ML-DFT (r2SCAN) gives Ba1 F2 O6 Sb4 (#14) an electron effective mass of 1.7 electron masses.
an ML model of a dielectric-dependent hybrid + spin-orbit coupling gives K0.5Ag0.5Ta0.5Nb0.5O3/AgNbO3 on LaGa0.5Sc0.5O3(001) (remark: this method failed a lab check) a hole barrier from the first layer into the second of -0.5 eV.
ML-r2SCAN with HSE06's shift gives melt-quenched amorphous tantalum niobium titanium zirconium oxide (Ta0.41Nb0.28Ti0.18Zr0.13O2.345) (remark: a learned potential made the glass; this method failed a lab check) an estimated Tauc gap of 4.3 eV.
ML-r2SCAN+rVV10 gives melt-quenched amorphous gallium zinc oxide (Ga0.68Zn0.32O1.34) (remark: a learned potential made the glass) a density of 5.3 g/cm³.